Estimated by a model fitted to DFT

| formula | symmetry | system | functional | remark | result |
|---|---|---|---|---|---|
| diamond-cubic Ge | Fd-3m | Cl_Ge-In_Ge pair | ML-HSE06 | shallow levels aren't counted | ε(+2/+1) referenced to the valence band edge 0.33 eV |
| wurtzite BeO | - | Zr_Be–V_Be complex carrying total charge 0 | surrogate r2SCAN | - | migration energy 2.45 eV |
| baddeleyite-type HfO2 | - | As on Hf's site next to N on O's site | estimated HSE06 | - | binding energy (Fermi level at mid-gap) 1.21 eV |
| HfSiO4 | I41/amd | Se at a site normally held by O with the Ge_Si substitutional defect as its nearest neighbour | estimated HSE06 | shallow levels aren't counted | +2/+1 level, VBM-referenced 1.56 eV |